Rough figures, taken from calculations and perturbed at random.

The approximate HSE06 value of the metastable (0/-) CTL above the VBM for the point defect N<sub>O</sub> in anatase (TiO<sub>2</sub>) is 2.30 eV.
For the metastable (2+/+) CTL above the VBM for the (C<sub>O</sub>–Zr<sub>Hf</sub>) defect complex in ferroelectric orthorhombic HfO<sub>2</sub>, the approximate HSE06 value is about 2.94 eV.
If you need the metastable (+/0) CTL above the VBM for a vacancy of O next to a vacancy of O in InGaZnO4 (P2/m, an ordered alloy), approximate r²SCAN gives about 1.1 eV.
For the metastable (3-/4-) CTL above the VBM of the (Al<sub>Hf</sub>–W<sub>Hf</sub>) defect complex in HfZrO<sub>4</sub> (Pc, no. 7, chemically ordered alloy) (remark: some electrons of Al_Hf–W_Hf(-4) may be the host's own; Al_Hf–W_Hf(-4) may not be converged), approximate PBE0 yields 5.2 eV.
Result for F on O's site next to Ta on Hf's site in HfZrO4 (Pc, an ordered alloy), approximate PBE0 level, metastable (+/0) CTL above the VBM: about 5.90 eV.
Applied to the point defect As<sub>Ge</sub> in rutile GeO<sub>2</sub>, approximate PBE0 gives the metastable (0/-) CTL above the VBM as 3.53 eV.
We report the approximate HSE06 metastable (4-/5-) CTL above the VBM for the (Mg<sub>Hf</sub>–Ta<sub>Hf</sub>) defect complex in HfZrO<sub>4</sub> (Pc, no. 7, chemically ordered alloy) (remark: some electrons of Mg_Hf–Ta_Hf(-5) may be the host's own; Mg_Hf–Ta_Hf(-5) may not be converged) as about 4.79 eV.
Note on the (C<sub>O</sub>–Ga<sub>Al</sub>) defect complex in α-Al<sub>2</sub>O<sub>3</sub>: metastable (+/0) CTL above the VBM with approximate HSE06 is 2.49 eV.
For C on O's site next to W on Hf's site in monoclinic HfO2 (P21/c) (remark: C_O–W_Hf can rearrange into a lower defect), approximate HSE06 gives the metastable (2+/+) CTL above the VBM as 2.49 eV.
This section concerns the (S<sub>O</sub>–Sc<sub>Hf</sub>) defect complex in monoclinic HfO<sub>2</sub> (remark: a level of S_O–Sc_Hf may be missing), whose metastable (3+/2+) CTL above the VBM in approximate r²SCAN is about 0.7 eV.
